Output of a DFT surrogate (not calculations):

With ML-r2SCAN+rVV10, we obtain for Li8Sb2Te (P31m) a bandgap pressure coefficient αP of -27 meV/GPa. With ML-r²SCAN, we obtain for a (10-1) slab of BiV3O9 (bismuth vanadium oxide) (C2/c) an occupied surface-state energy relative to the VBM of 0.42 eV. Calculations on Ba6SeS5 (R-3) with ML-r2SCAN+rVV10 and r2SCAN yield a binding energy of the hole polaron of 98 meV. With ML-r²SCAN, we obtain for Y4Ti2In5Pt6Rh10 (C2/m) an unscreened intraband plasma energy of 2.9 eV. Calculations on C4H9CaF2N3O11 (P-1) with ML-r2SCAN with spin–orbit coupling yield a valence-band spin-splitting energy of 0.0 meV. With ML-r²SCAN, we obtain for the Ca-Ni-Sn compound Ca2NiSn3 (Fmmm) a lowest plasma frequency ωp of 2.6 eV. With ML-r²SCAN, we obtain for the Ca-Hf-Pt compound Ca4Hf3Pt2 (C2/m) an elastic tensor component C12 of 33 GPa. With ML-r2SCAN+rVV10, we obtain for K2Te(111) [Fm-3m]/K2PtS2(001) [Immm], coincidence cell 3 a potential step due to the interface dipole of 1.0 eV. Calculations on IrNi5 (C2/m) with ML-r²SCAN yield a mean sound speed of 3.3 km/s. Calculations on Cs2RbCu6Cl9 (cesium rubidium copper chloride) (Pmm2) with ML-r2SCAN with spin–orbit coupling yield a conduction-band spin splitting of 0 meV. Calculations on Sr2MnSn2O8 (strontium manganese tin oxide) (C2/m) with ML-r2SCAN+U yield a F_vib including zero-point energy at 100 K of 63 meV per atom. Calculations on BaZn3Cd2Se6 (P21/c) (at 300 K) with ML-r2SCAN+rVV10 yield a lattice thermal diffusivity αL of 0.38 mm²/s. With ML-r2SCAN+rVV10, we obtain for C7H7ClBaNO (P2_1/c) an electron density-of-states effective mass of 8 m_0. Calculations on BaSr2CaO4 (barium strontium calcium oxide) (P2/m) with ML-r2SCAN+rVV10 yield a F_vib including zero-point energy at 200 K of 22 meV per atom. Calculations on PtNi3Zn2 (P4/mmm) with ML-r²SCAN yield a ρλ product along the least favorable axis of 12 ×10⁻¹⁶ Ω m². Calculations on Ti3Si9N16 (Cmme) with ML-r2SCAN shifted to the HSE06 gap yield an index of refraction n for 589 nm light of 2.3.